Estimated by a model fitted to DFT

[surrogate r2SCAN+rVV10] hexagonal tantalum diboride (101̄2)/cubic rubidium chloride (110) interface (remark: this method failed a lab check: work of separation): ideal work of separation = 0.96 J m-2
[surrogate r2SCAN+rVV10] scheelite-type CaZnF₄ (101)/trigonal praseodymium oxysulfide (011̄1) interface: ideal work of separation = 1.11 J m-2
[surrogate r2SCAN+rVV10] tetragonal TaMoN (001)/orthorhombic platinum silicide (011) interface: ideal work of separation = 1.82 J m-2
[surrogate r2SCAN+rVV10] bcc tantalum (110)/trigonal SrZn₂P₂ (0001) interface (remark: this method failed a lab check: work of separation): ideal work of separation = 2.5 J m-2
[surrogate r2SCAN+rVV10] Im-3m V(111) on Fm-3m Mg2Sn(111) (remark: this method failed a lab check: work of separation): ideal work of separation = 2.18 J m-2
[surrogate r2SCAN+rVV10] hexagonal thulium (0001)/antiperovskite Ti₃InN (111) interface: ideal work of separation = 3.43 J m-2
[surrogate r2SCAN+rVV10] I4/mcm Mo5Ge3(110) on Fm-3m Ni(111): ideal work of separation = 3.87 J m-2
[surrogate r2SCAN+rVV10] orthorhombic YGe₃ (010)/indium monoselenide (0001) [P6₃/mmc] interface (remark: this method failed a lab check: work of separation): ideal work of separation = 1 J m-2
[surrogate r2SCAN+rVV10] CrB-type nickel monoboride (010)/hexagonal niobium diselenide (0001) interface: ideal work of separation = 1.28 J m-2
[surrogate r2SCAN+rVV10] trigonal CaMg₂Sb₂ (0001)/tetragonal zinc germanium arsenide (110) interface: ideal work of separation = 0.78 J m-2
[surrogate r2SCAN+rVV10] orthorhombic antimony selenide (100)/perovskite gadolinium scandate (001) interface: ideal work of separation = 0.62 J m-2
[surrogate r2SCAN+rVV10] fcc rhodium (100)/cubic indium antimonide (100) interface (remark: this method failed a lab check: work of separation): ideal work of separation = 3.02 J m-2
[surrogate r2SCAN+rVV10] Pm-3m NdCd(111) on P6/mmm YGa2(0001): ideal work of separation = 2.25 J m-2
[surrogate r2SCAN+rVV10] hexagonal manganese antimonide (101̄0)/tetragonal neodymium oxybromide (001) interface (remark: this method failed a lab check: work of separation): ideal work of separation = 0.17 J m-2
[surrogate r2SCAN+rVV10] trigonal lanthanum oxide (011̄1)/trigonal AgScSe₂ (0001) interface: ideal work of separation = 0.99 J m-2
[surrogate r2SCAN+rVV10] cubic HfW₂ (110)/cubic strontium oxide (100) interface (remark: this method failed a lab check: work of separation): ideal work of separation = 1.89 J m-2
[surrogate r2SCAN+rVV10] marcasite-type copper diselenide (010)/rhombohedral Al₆Ge₅ (101̄1) interface (remark: this method failed a lab check: work of separation): ideal work of separation = 1.38 J m-2
[surrogate r2SCAN+rVV10] Fm-3m Au(110) on Fd-3m LuRh2(110): ideal work of separation = 3.61 J m-2
[surrogate r2SCAN+rVV10] thallium (0001) on top of TiO2-terminated barium titanate (001) (remark: this method failed a lab check: a work of adhesion's change between two substrates): ideal work of separation = 0.72 J m-2
[surrogate r2SCAN+rVV10] antifluorite magnesium silicide (110)/tetragonal Cu₂HgGeS₄ (110) interface: ideal work of separation = 1.44 J m-2
[surrogate r2SCAN+rVV10] Pm-3m MgPd(100) on Fm-3m Ir(100): ideal work of separation = 4.21 J m-2
[surrogate r2SCAN+rVV10] cubic Nb₃Pt (111)/hexagonal zinc sulfide (101̄0) interface (remark: this method failed a lab check: work of separation): ideal work of separation = 2.47 J m-2
[surrogate r2SCAN+rVV10] Cu(001) on Ta2C(01−12) (anti-CdI2 structure) (remark: this method has passed no lab check, and failed one on pairs that react): ideal work of separation = 3.5 J m-2
[surrogate r2SCAN+rVV10] L10 NbIr (110)/orthorhombic dicalcium germanide (001) interface (remark: this method failed a lab check: work of separation): ideal work of separation = 2.34 J m-2
[surrogate r2SCAN+rVV10] rock-salt PaAs (100)/tetragonal pentavanadium trisilicide (100) interface: ideal work of separation = 3.21 J m-2
[surrogate r2SCAN+rVV10] P-3m1 Ge2As2Te5(0001) on R-3m KYS2(0001): ideal work of separation = 0.26 J m-2
[surrogate r2SCAN+rVV10] fcc gold (110)/rhombohedral RbErS₂ (0001) interface (remark: this method failed a lab check: work of separation): ideal work of separation = 0.43 J m-2
[surrogate r2SCAN+rVV10] cerium (111) on top of scandium disilicate (110) (remark: this method failed a lab check: a work of adhesion's change between two substrates): ideal work of separation = 1.3 J m-2
[surrogate r2SCAN+rVV10] hexagonal scandium diboride (112̄0)/tetragonal Ti₅Se₄ (110) interface: ideal work of separation = 1.77 J m-2
[surrogate r2SCAN+rVV10] fcc aluminum (111)/wurtz-stannite Cu₂MgSiS₄ (010) interface (remark: this method failed a lab check: work of separation): ideal work of separation = 0.72 J m-2
[surrogate r2SCAN+rVV10] cubic zirconium dodecaboride (100)/cubic Cu₃VS₄ (100) interface (remark: this method failed a lab check: work of separation): ideal work of separation = 1.33 J m-2
[surrogate r2SCAN+rVV10] cubic cesium chloride (110)/2H-AgAlO₂ (101̄0) interface: ideal work of separation = 0.44 J m-2